Estimates from a network trained on simulations for possibly hypothetical materials (not simulated directly).

1. hexagonal AgNaRbSeCl in #186: ML-r²SCAN electronic part of the relative permittivity at the r²SCAN level 4.1
2. orthorhombic HfAl₂O₅ in #62: ML-r²SCAN electronic part of the relative permittivity at the r²SCAN level 3.7
3. SrLaAlO4 in Cc: ML-HSE06 optical dielectric constant 3.6
4. orthorhombic Mg₃Se₂Te in #71: ML-r²SCAN electronic part of the relative permittivity at the r²SCAN level 6.6
5. hexagonal Fe₂Ge₃O₉ in #176: ML-r²SCAN+U and HSE06 optical dielectric constant 3.4
6. tetragonal Cu₂NaAsSe₄ in #121: ML-HSE06 optical dielectric constant 9
7. orthorhombic PtCs₂Si₂ in #63: ML-HSE06 optical dielectric constant 7.8
8. triclinic AlKAs₂S₅ in #1: ML-HSE06 optical dielectric constant 5.0